These calculated values have been blurred a little, so none is exact

Formula, Symmetry, Case, Theory, Remark, Result
sapphire (Al2O3), -, pair made of a Ga substitutional on Al and a N substitutional on O, approximate HSE06, -, E(1+/0) - E_VBM 1.43 eV
diamond-cubic Ge, "Fd-3m, no. 227", pair made of a N substitutional and an interstitial O atom, approximate HSE06, -, E(1+/0) - E_VBM -0.14 eV
ordered Hf0.5Zr0.5O2, "Pc, no. 7", "pair made of a Mg substitutional on Hf and a Ta substitutional on Hf, ordered mixed crystal", approximate HSE06, -, E(1-/2-) - E_VBM 4.61 eV
rutile (TiO2), -, Ti vacancy, approximate HSE06, sensitive to the host's soft mode; the host may rearrange around v_Ti(0), E(0/4-) - E_VBM 1.52 eV
alpha-quartz SiO2, "P3_221, no. 154", pair made of a C substitutional on O and a Ga substitutional on Si, approximate HSE06, C_O–Ga_Si can rearrange into a lower defect, E(0/1-) - E_VBM 4.46 eV
zinc blende GaP, "F-43m, no. 216", pair made of a Zn substitutional on Ga and the P vacancy, approximate HSE06, -, E(1-/2-) - E_VBM 1.02 eV
baddeleyite-type HfO2, -, pair made of a La substitutional on Hf and a Sn substitutional on Hf, approximate HSE06, the host may rearrange around La_Hf–Sn_Hf(+1), E(2+/1+) - E_VBM -0.3 eV
monoclinic ZrO2, P21/c, Cl on O's site next to interstitial F, approximate HSE06, -, E(2+/0) - E_VBM 1.16 eV